Surrogate-model predictions

Within ML-predicted hybrid DFT (HSE06), Se incorporated on the O sublattice complexed with an interstitial Be atom in monoclinic hafnium dioxide (space group P2_1/c) (remark: shallow levels aren't counted) is found to have a (+4/+6) defect level above the top of the valence band of 0.79 eV.
V_{C}-mediated Bi_{C} diffusion in 4H-carborundum (2- charge state) was studied in ML-estimated DFT (r2SCAN), where its migration barrier equals 4.18 eV.
Within estimated hybrid DFT (HSE06), Fe incorporated on the Ga sublattice complexed with Hf incorporated on the Ga sublattice in β-gallia (space group C2/m) is found to have a pair binding energy for E_F at the CBM (isolated defects minus complex) of 0.61 eV.